Surrogate-model predictions for possibly hypothetical materials (not simulated directly):

With ML-r²SCAN with spin–orbit coupling, we obtain for triclinic Ta18Zn3H16N2F22 (space group No. 2) an α (VB spin splitting) of 0.000 eV Å. Calculations on tetragonal LaRh2Mg2N (space group No. 123) with ML-r2SCAN yield a real dielectric function ε1(633 nm) of -2. With ML-r2SCAN, we obtain for orthorhombic CuAg2Zn3 (space group No. 65) a magnitude of the spin polarisation of the Fermi-level density of states of 4 %. Calculations on a substitutional Br impurity at the O site (BrO) in triclinic ordered Ti0.75Zr0.25O2 (space group No. 1) (in the growth that favours it most) with ML-r²SCAN with HSE06 band edges (remark: further charges may be stable) yield an energy of formation for net charge 0 with the electron chemical potential at the VBM of 2.8 eV. Calculations on Sc7GeSe5 (space group Cmcm) with ML-r2SCAN yield an energy of cohesion of 5.0 eV atom⁻¹. With ML-r2SCAN, we obtain for tetragonal Hf2O3 (hafnium sesquioxide) (space group No. 115) a ρλ along the most favorable axis of 44 ×10⁻¹⁶ Ω m². Calculations on triclinic Sc2GaSbTe2Se5 (space group No. 1) with ML-r²SCAN+rVV10 and r²SCAN yield an electron polaron stabilization energy of 23 meV. Calculations on tetragonal Ga2CuAl (space group No. 123) with ML-r2SCAN yield an elastic modulus of 51 GPa.